Estimated by a model fitted to DFT

Task: estimate the ML-r2SCAN+rVV10 result for LaCuO₃ (01-12) (R-3c) on a Cd (10-10) (P6₃/mmc) substrate.
Answer: work per unit area to separate the interface into two free surfaces 2.59 J/m^2

Task: estimate the ML-r2SCAN+rVV10 result for Pm-3n V3Si(110) on Fm-3m Pt(111).
Answer: work per unit area to separate the interface into two free surfaces 6.05 J/m^2

Q: What does ML-r2SCAN+rVV10 give for LaGa₂ (10-12) (P6/mmm) on a RuO₂ (110) (P4₂/mnm) substrate?
A: The work per unit area to separate the interface into two free surfaces is 3.08 J/m^2.

Task: estimate the ML-r2SCAN+rVV10 result for LaRu₂ (111) (Fd-3m) on a Mg (10-10) (P6₃/mmc) substrate.
Answer: work per unit area to separate the interface into two free surfaces 1.91 J/m^2